Surrogate-model predictions for real and hypothetical materials (not simulated directly)

Calculations on a (010)-oriented surface of monoclinic MoO3 (P2/c) with ML-r2SCAN yield an ionization potential of 8.5 eV.
Calculations on the (211) surface of Ag2TaSbO6 (P23) with ML-r2SCAN yield an ionization potential of 5.9 eV.
With ML-r²SCAN+U+rVV10, we obtain for a (121)-oriented surface of orthorhombic SrMnV7O12 (Pnma) an ionization potential of 3.9 eV.
With ML-r²SCAN+rVV10, we obtain for a (110)-oriented surface of orthorhombic Ac3AlSe6 (Cmc21) an ionization potential of 4.9 eV.
With ML-r²SCAN+rVV10, we obtain for a (001)-oriented surface of monoclinic GaTeSe2 (Pm) an ionization potential of 5.2 eV.
With ML-r²SCAN+rVV10, we obtain for the (102) surface of CsMg4P3 (P4/mmm) an ionization potential of 3.8 eV.
With ML-r²SCAN+rVV10, we obtain for a (001)-oriented surface of orthorhombic SrLaBiSe4 (Pnma) an ionization potential of 5.4 eV.
Calculations on the (100) surface of MnRh2O4 (Fd-3m) with ML-r²SCAN+U+rVV10 yield an ionization potential of 4.4 eV.
Calculations on a (102)-oriented surface of tetragonal AgBe2GaSe4 (I-42m) with ML-r2SCAN yield an ionization potential of 5.9 eV.
Calculations on a (102)-oriented surface of monoclinic CaBiCuS3 (P21/m) with ML-r²SCAN+rVV10 yield an ionization potential of 4.1 eV.
Calculations on a (010)-oriented surface of orthorhombic Na2ZnSe2 (Ibam) with ML-r²SCAN+rVV10 yield an ionization potential of 4.8 eV.
Calculations on a (11-20)-oriented surface of hexagonal Sr2ScNbO6 (P63mc) with ML-r2SCAN yield an ionization potential of 6.0 eV.